Machine-learning estimates, not calculations

Formula & Space group & System & Theory & Result \\
\hline
hexagonal La2O3 & - & Mn interstitial beside N in place of one O atom & ML-HSE06 & binding energy (positive if they attract) (N_O(+4) + Mn_i(+3) → N_O–Mn_i(+7)) -1.16 eV \\
CaF2 & Fm-3m & complex of titanium at a calcium site and yttrium at a calcium site & surrogate HSE06 & neutral-state association energy 0.63 eV \\
monoclinic ZrO2 & P21/c & nearest-neighbor pair of a H_i interstitial and a C_Zr substitution & ML-HSE06 & complex binding energy, C_Zr(+2) + H_i(+1) → C_Zr–H_i(+3) 0.91 eV \\
quartz-type GeO2 & - & Sn in place of one Ge atom paired with a Ti atom occupying a Ge site & ML-predicted HSE06 & charge-neutral pair binding energy -0.02 eV \\
bulk hexagonal BN & - & O on N's site next to Zn on B's site & ML-HSE06 & binding energy (positive if they attract) (O_N(+1) + Zn_B(-1) → O_N–Zn_B(0)) 2.79 eV \\
alpha-SnO & P4/nmm & V_Sn defect paired with Br on the O sublattice at nearest-neighbour distance & ML-predicted HSE06 & association energy for Br_O(+1) + v_Sn(-2) → Br_O–v_Sn(-1) 1.43 eV \\
zinc-blende InP & F-43m & Sr on In's site next to a vacancy of In & ML-predicted HSE06 & binding energy (positive if they attract) (Sr_In(+1) + v_In(0) → Sr_In–v_In(+1)) 1.57 eV \\
quartz (SiO2) & P3221 & interstitial H next to interstitial Na & ML-HSE06 & binding energy associated with H_i(-1) + Na_i(+1) → H_i–Na_i(0) 1.76 eV \\
diamond cubic Si & - & Pd_Si substitutional defect paired with an interstitial Cu atom at nearest-neighbour distance & ML-predicted HSE06 & neutral binding energy 1.05 eV \\
monoclinic HfO2 & P21/c & vacancy of Hf next to a vacancy of Hf & estimated HSE06 & complex binding energy for total charge -4 1.39 eV \\
bixbyite In2O3 & - & S_O-S_O complex & ML-HSE06 & neutral-state association energy 0.21 eV \\
cuprite Cu2O & - & Cl-on-O substitution next to Hf at a site normally held by Cu & surrogate HSE06 & E_B (neutral) 1.39 eV \\